Rb₂Co₂Ir₄S₉ (space group R3m) by ML-r2SCAN and HSE06 → electronic permittivity 8.4